According to ML-r2SCAN, a (100) slab of Mg$_{2}$MnRu$_{3}$W$_{7}$N$_{7}$ in Fmm2, orthorhombic has a surface energy of 2.36 J/m².
According to ML-PBEsol, a (20-21) slab of Ni$_{6}$GeSb in P-6m2, hexagonal has a surface energy of 1.67 J/m².
According to ML-r2SCAN, a (001) slab of Sn$_{7}$Si$_{9}$ in P1, triclinic has a surface energy of 0.96 J/m².
At the ML-r2SCAN level, the (001) surface of CaNiSnO3 in Pnma shows a surface energy of 0.51 J/m².
According to ML-r2SCAN, a (111) slab of Al$_{5}$Si$_{6}$ in Cmmm, orthorhombic has a surface energy of 0.85 J/m².
According to ML-r2SCAN, a (01-12) slab of Sc$_{4}$Ag$_{2}$ZnAl in R-3m, rhombohedral has a surface energy of 1.45 J/m².
According to ML-r²SCAN+rVV10, a (001) slab of TiSi$_{2}$GeBi$_{2}$O$_{2}$ in Pmn2$_{1}$, orthorhombic has a surface energy of 0.27 J/m².
At the ML-r²SCAN+rVV10 level, a (201) slab of AsTeS$_{4}$ in C2/m, monoclinic shows a surface energy of 0.18 J/m².